Estimated by a model fitted to DFT

| Crystal | Space group | System | Functional | Remark | Result |
|---|---|---|---|---|---|
| ferroelectric orthorhombic HfO2 | - | Al on Hf's site next to interstitial F | surrogate HSE06 | - | neutral binding energy 1.5 eV |
| alpha-quartz SiO2 | - | first-neighbour pair formed by F at an interstitial site and S on the O sublattice | estimated HSE06 | - | charge-conserving binding energy for S_O(0) + F_i(-1) → S_O–F_i(-1) 0.57 eV |
| 2H-MoS2 | - | Mn_i interstitial beside an extra, interstitial Be atom | surrogate HSE06 | - | reaction energy gain for Be_i(+1) + Mn_i(+1) → Be_i–Mn_i(+2) 0.35 eV |
| 4H-SiC | - | complex of the C-on-Si substitution and the Bi_C substitutional defect at nearest-neighbour separation | ML-estimated HSE06 | - | binding energy (positive if they attract) (Bi_C(-1) + C_Si(0) → Bi_C–C_Si(-1)) 2.13 eV |
| AlAs | F-43m | interstitial Ni diffusion, zinc-blende, charge +1 | estimated HSE06 | - | migration energy 0.32 eV |
| h-BN | P63/mmc | Ta on the B sublattice and a vacancy on the B sublattice side by side | ML-predicted HSE06 | - | energy lowering upon pairing, Ta_B(0) + v_B(-2) → Ta_B–v_B(-2) 3.65 eV |
| rutile GeO2 | P42/mnm | nearest-neighbor pair of an extra, interstitial Ni atom and an extra, interstitial C atom | ML-predicted HSE06 | - | fixed-charge binding energy (q = -1) 1.34 eV |
| ZrO2 | P21/c | Si on O moving with a neighbouring V_O in charge state 0, monoclinic | ML-HSE06 | - | diffusion barrier 2.64 eV |
| Ag | Fm-3m | F on Ag moving with a neighbouring V_Ag, fcc | estimated r2SCAN | - | activation energy for migration 0.45 eV |
| MgO | Fm-3m | migration of interstitial I, rock-salt, charge -1 | estimated r2SCAN | - | diffusion barrier 1.69 eV |
| C | Fd-3m | P_C-Cu_i pair | estimated HSE06 | shallow levels aren't counted | +2/+1 thermodynamic level (from VBM) 1.96 eV |
| GaP | F-43m | nitrogen hopping via vacancies, zinc-blende, on P's site, paired with a vacancy of P, charge +1 | ML-estimated HSE06 | - | energy barrier for diffusion (excluding formation) 2.79 eV |
| wurtzite GaN | P63mc | Mo_Ga-Li_i complex | ML-predicted HSE06 | - | binding energy for E_F pinned at the conduction band's bottom 0.41 eV |
| HfZrO4 | Pc | nearest-neighbour configuration of Ti on the Hf sublattice and substitutional Zn on the Zr site, an ordered alloy | ML-predicted HSE06 | shallow levels aren't counted | thermodynamic charge transition level (-2/-3) from the valence band 4.11 eV |
| α-Al2O3 | - | Si on Al's site next to interstitial N | ML-predicted HSE06 | - | binding energy (positive if they attract) (Si_Al(-1) + N_i(-1) → Si_Al–N_i(-2)) 1.1 eV |
| silicon | - | complex of a V_Si vacancy and interstitial Fe | ML-HSE06 | - | fixed-charge binding energy for v_Si(0) + Fe_i(+1) → v_Si–Fe_i(+1) 1.51 eV |